Estimated by a model fitted to DFT

ML-estimated HSE gives oxygen-site fluorine adjacent to zirconium-site tin (F<sub>O</sub>–Sn<sub>Zr</sub>) in m-zirconia (remark: shallow levels aren't counted) a transition level above valence band (+1/-1) of 3.87 eV. surrogate HSE gives aluminum-site nickel adjacent to aluminum-site yttrium (Ni<sub>Al</sub>–Y<sub>Al</sub>) in rhombohedral lanthanum aluminate (remark: shallow levels aren't counted) a transition level above valence band (+3/+2) of 0.1 eV.